ML-r2SCAN+rVV10 predicts that Na3TlF6 (P21/c) has a modulus of rigidity of 20.4 GPa.

ML-r2SCAN meta-GGA gives a dilute solid solution of iron in fcc copper a solution energy relative to the elemental solute of 0.73 eV.

ML-r2SCAN with HSE06 band edges predicts that the S_O defect in scandium disilicate (Fd3̄m) (remark: further charges may be stable) has a (+1/0) defect level above the top of the valence band of 1.70 eV.

ML-DFT (PBEsol) predicts that Zr₂GeSiTi₂ (P4̄m2) has a compression modulus of 139 GPa.

ML-r2SCAN+U predicts that In₃CrF₆ (Fm3̄m) has a formation energy of -2.26 eV atom⁻¹.

ML-r2SCAN meta-GGA gives InAsIr₂RhO₁₀ (Amm2) (remark: without LO-TO splitting) a highest Γ-point phonon frequency of 750 cm⁻¹.

ML-r2SCAN meta-GGA gives Sr and Rh on each other's sites in Sr6Y6NiPtRh2 (P3m1) (charge: 0) an E_f (close antisite pair) of 2.43 eV.

ML-r2SCAN+rVV10 on a learned potential's paths predicts that Se migration by the vacancy mechanism in HfSe2 (P-3m1) (path: the easiest) has a migration barrier of 1.88 eV.

ML-r2SCAN+rVV10 gives Hf2AsSe2 (R-3m) a modulus of rigidity of 30.8 GPa.

ML-r2SCAN meta-GGA predicts that the 6H-SiC(0001)/Ti₂Ga₃ interface has an interface energy per unit area of 1.62 J m-2.

ML-G0W0 with spin-orbit coupling gives Rb₃Au₂TlSb₂ (C2/c) an estimated band-gap energy of 1.34 eV.

ML-r2SCAN+rVV10 predicts that 2L-TaOsTe₄ (remark: this method failed a lab check) has a work of separation W_sep of 0.364 J m-2.